According to ML-r2SCAN shifted to the HSE06 gap, aluminium trifluoride (AlF3) [Cmmm, No. 65] has a birefringence at long wavelengths of 0.0041.

At the ML-r2SCAN+rVV10 shifted to the HSE06 gap level, Ag2In2Te3O [C2] shows a birefringence at long wavelengths of 0.160.

At the ML-r2SCAN shifted to the HSE06 gap level, Cs2NaGa3I12 [R-3m, No. 166] shows a birefringence at long wavelengths of 0.0158.

At the ML-r2SCAN shifted to the HSE06 gap level, InGeHSeS2 [P2/c] shows a birefringence at long wavelengths of 0.114.